Machine-learning estimates for possibly hypothetical materials (not simulated directly)

HgCd<sub>2</sub>Te<sub>3</sub> [Cmc2<sub>1</sub>, No. 36], Li<sub>Cd</sub>
functional: ML-HSE06
remark: further charges may be stable
(0/-) defect level above the top of the valence band: 0.03 eV

K3VO3S [P21/m], N on S's site
functional: ML-r2SCAN with HSE06 band edges
remark: further charges may be stable
(0/-) defect level above the top of the valence band: 2.21 eV

Ga<sub>7</sub>AlAs<sub>8</sub> [F-43m, No. 216], Mg<sub>Ga</sub>
functional: ML-r2SCAN with HSE06 band edges
remark: further charges may be stable
(0/-) defect level above the top of the valence band: 0.02 eV

trigonal HfMo<sub>2</sub>O<sub>8</sub> [P-31c, No. 163], Nb<sub>Hf</sub>
functional: ML-HSE06
remark: further charges may be stable
(0/-) defect level above the top of the valence band: 4.23 eV

Ca3BN3 [P4/mmm], C on N's site
functional: ML-HSE06
remark: further charges may be stable
(0/-) defect level above the top of the valence band: 0.10 eV

Ag<sub>2</sub>GaAlO<sub>4</sub> [P-3m1, No. 164], Be<sub>Al</sub>
functional: ML-r2SCAN with HSE06 band edges
remark: further charges may be stable
(0/-) defect level above the top of the valence band: 0.41 eV

FeAs4 [C2221], Ga on As's site
functional: ML-r2SCAN with HSE06 band edges
remark: further charges may be stable
(0/-) defect level above the top of the valence band: 0.54 eV

LaInS<sub>3</sub> [Pnma, No. 62], S<sub>In</sub>
functional: ML-r2SCAN+rVV10 with HSE06 band edges
remark: further charges may be stable
(0/-) defect level above the top of the valence band: 1.09 eV